Crystal	Space group	Method	Remark	Result
monoclinic Hf7TiO16	Cc	ML-r2SCAN	-	compression modulus 196 GPa
amorphous Ta2O5–ZrO2–SiO2 (27.4 mol% Ta2O5, 53.5 mol% ZrO2, 19.1 mol% SiO2)	-	ML-r2SCAN+rVV10	a learned potential made the glass	dens. 6.1 g/cm³
RhPdGa2	P4/mmm	ML-r2SCAN	-	plasma energy ħω_p 6.1 eV
rhombohedral W6Mo6ZrYS16	R-3	ML-r2SCAN	-	electron effective mass m* 3 m_0